However they are worded, all statements below give machine-learned estimates of the named method's results, not calculations or measurements. Some random noise has been added.

For reference, the surrogate r2SCAN segregation energy (energy change on moving the dopant from inside the semiconductor to its most stable interface site) for substitutional Ga on the Si site at the buried interface of Ta3Sn-covered Si(110) (remark: an idealized interface) is -1.01 eV.
The surrogate r2SCAN value of the segregation energy (dopant energy at the best interface site minus that inside the semiconductor) for a single Bi atom replacing Ge at the junction of Cr and Ge(001) (remark: an idealized interface) is -1.7 eV.
At the surrogate r2SCAN level, the segregation energy for the As_Ge substitutional defect sitting between the amorphous AlLaO3 film and the Ge(001) surface (remark: an idealized interface; a learned potential made the glass) is -1.0 eV.
Density functional theory with surrogate HSE06 puts the neutral-state binding energy for the 1NN complex of Cd occupying one Zn site with an extra Hf atom between lattice sites in ZnSe (F-43m) at about 0.5 eV.
For interstitial W next to Cl at an interstitial site in bulk 2H-WSe2, surrogate HSE06 gives the defect binding energy (pair and separate parts all uncharged, positive means bound) as 1.04 eV.
What does surrogate HSE06 give for the interstitial trapping energy (energy before capture minus energy after, neutral charge states throughout) of Si containing interstitial Cu attached to the dopant-decorated vacancy Sn3V? 2.1 eV.
For Al(111) on B-ended TaB2(0001) (aluminium diboride structure) with 1.4e15 atoms/cm² of Mg between them (remark: not checked against measurements), the relaxed film-substrate work of separation at the surrogate r2SCAN level of theory is about 1.4 J/m2.
